Ba2Nb5V3Se12S9 [I4mm, No. 107] was studied in ML-r2SCAN+rVV10, where its isochoric specific heat at 298 K equals 0.332 J/(g K).
Within ML-r2SCAN+rVV10, Mg4TeSe2Po [P-1, No. 2] is found to have an isochoric specific heat at 298 K of 0.316 J/(g K).
Na3La4Nb3Cd2O17 [P-4, No. 81] was studied in ML-r²SCAN, where its isochoric specific heat at 298 K equals 0.422 J/(g K).
V2CuGe2WO9 [P63/mmc] was studied in ML-r2SCAN+U, where its isochoric specific heat at 298 K equals 0.444 J/(g K).
Within ML-r2SCAN+rVV10, CaCu6Si2Sb2 [R3, No. 146] is found to have an isochoric specific heat at 298 K of 0.355 J/(g K).
Cu2Zn3S4 [P-4m2, No. 115] was studied in ML-r2SCAN+rVV10, where its isochoric specific heat at 298 K equals 0.453 J/(g K).
LaRhAu2 [C2/c] was studied in ML-r²SCAN, where its isochoric specific heat at 298 K equals 0.154 J/(g K).
Y2Sc7Ge16Bi7Te40 [P-1, No. 2] was studied in ML-r2SCAN+rVV10, where its isochoric specific heat at 298 K equals 0.213 J/(g K).
Co(SCu2)2(AsF6)2 [Fdd2, No. 43] was studied in ML-r2SCAN+U, where its isochoric specific heat at 298 K equals 0.600 J/(g K).
LaZn5 [P6/mmm, No. 191] was studied in ML-r²SCAN, where its isochoric specific heat at 298 K equals 0.313 J/(g K).
Al3VW3 [Pm, No. 6] was studied in ML-r²SCAN, where its isochoric specific heat at 298 K equals 0.229 J/(g K).
BaGeSF4 [Pbcm, No. 57] was studied in ML-r²SCAN, where its isochoric specific heat at 298 K equals 0.476 J/(g K).
Within ML-r2SCAN+rVV10, Br3Te2 [C2/c, No. 15] is found to have an isochoric specific heat at 298 K of 0.247 J/(g K).
Within ML-r²SCAN, FeGe4Pd4 [P222_1, No. 17] is found to have an isochoric specific heat at 298 K of 0.276 J/(g K).
AlZnGa2Pt2 [P4/mmm, No. 123] was studied in ML-r²SCAN, where its isochoric specific heat at 298 K equals 0.227 J/(g K).
Si14Sn8MoO47 [P3m1, No. 156] was studied in ML-r²SCAN, where its isochoric specific heat at 298 K equals 0.521 J/(g K).
Within ML-r²SCAN, BiRuS [P2_1/c, No. 14] is found to have an isochoric specific heat at 298 K of 0.198 J/(g K).
SrAgAl3 [Cmcm, No. 63] was studied in ML-r²SCAN, where its isochoric specific heat at 298 K equals 0.420 J/(g K).
Sc3MgSe2 [Immm, No. 71] was studied in ML-r²SCAN, where its isochoric specific heat at 298 K equals 0.446 J/(g K).
CrTcF6 [C2/m, No. 12] was studied in ML-r2SCAN+U, where its isochoric specific heat at 298 K equals 0.607 J/(g K).
Within ML-r²SCAN, InOF [R-3m, No. 166] is found to have an isochoric specific heat at 298 K of 0.409 J/(g K).
FeSc(NbO4)2 [Cmmm, No. 65] was studied in ML-r2SCAN+U, where its isochoric specific heat at 298 K equals 0.550 J/(g K).
Within ML-r2SCAN+rVV10, Al2SiTe [P3, No. 143] is found to have an isochoric specific heat at 298 K of 0.419 J/(g K).
Ba5SmSc4AgTe13 [P-1] was studied in ML-r2SCAN+rVV10, where its isochoric specific heat at 298 K equals 0.209 J/(g K).